Please note that all values here are machine-learned estimates of the indicated method's results, not actual calculations or measurements. Some random noise has been added.

With the surrogate r²SCAN functional, the interfacial segregation energy for Ga on a host lattice site at the interface between VRh₃ (relaxed from COD 1523066) and Ge (100) (remark: an idealized interface) works out to about -0.59 eV.
Property: interstitial trapping energy; system: Ag at an interstitial site added to the Se4V complex in diamond cubic Si (remark: all defects neutral); surrogate HSE06 value: about 2.01 eV.
Going by surrogate HSE06, the association energy (isolated defects minus complex) for neutral defects for the titanium-gold pair (Ti_Ge–Au_i) in tetragonal germanium dioxide should be 0.8 eV.
Surrogate HSE06 binding energy of the complex (neutral defects, > 0 is attractive) for Re on Mo's site next to interstitial Cl in 2H-MoS2 (P63/mmc): 0.6 eV.
Going by surrogate HSE06, the binding energy (positive if they attract) (between neutral defects) for $\mathrm{Si_{Al}}$–$\mathrm{Na_{i}}$ in rhombohedral perovskite LaAlO$_3$ should be about 0.3 eV.
Q: What is the surrogate HSE06 neutral-pair binding energy for the nearest-neighbour pair of a single F atom replacing S and a single C adatom in monolayer MoS₂? A: 2.5 eV.
Using surrogate r²SCAN+rVV10, we find that the work of separation after relaxation for Pt (001) on WO₃ (001) (monoclinic tungsten trioxide type) with an amount of N equivalent to 0.23 ML between them (remark: this method failed a lab check: a work of adhesion's change between two substrates) is about 0.73 J/m^2.
The table lists the surrogate HSE06 pair binding energy (positive means attraction) for neutral defects for Zr on B's site next to interstitial Ti in BN (F-43m) as 0.99 eV.
Surrogate HSE06 predicts the E_bind (neutral defects, positive if bound) for vanadium at an interstitial site paired with a substitutional Sb impurity in α-Ge to be 0.21 eV.
In this work, the work of separation (relaxed separated slabs minus the joined interface, per unit area, with the impurity on its preferred side) for Pd (001) on CaO (001) (rock salt type) with O impurities at 3.5e14 cm⁻² between them (remark: not checked against measurements) at the surrogate r²SCAN level is about 0.5 J/m^2.
If surrogate r²SCAN is used for the In (101)-on-LaGaO₃ (120) (orthorhombic perovskite type) interface carrying 9.5e14 O atoms per square centimetre (remark: not checked against measurements), the resulting work of adhesion (energy per area to part the interface into relaxed surfaces, leaving the impurity where the energy is lower) is 1.0 J/m^2.
What does surrogate HSE06 give for the association energy (neutral defects, positive = bound) of Ru at a substitutional site complexed with P at a substitutional site (RuGe–PGe) in germanium? about 1.5 eV.
Property: complex binding energy (positive means attraction) for neutral pair from neutral constituents; system: a vacancy of Ga next to Sb on Ga's site in InGaZnO4 (P2/m, an ordered alloy); surrogate HSE06 value: 4.5 eV.
The surrogate HSE06 value of the total neutral-cluster binding energy for a vacancy decorated with two Bi and one Mg on adjacent substitutional sites in Ge is about 4.9 eV.
The surrogate r²SCAN+rVV10 result for the relaxed separation energy per unit area of the Bi (0001)/PtSi (111) (MnP type) stack with a sheet density of 9.8e14 Al atoms per cm² between the layers (remark: this method has passed no lab check, and failed one on pairs that react) is about 1.19 J/m^2.
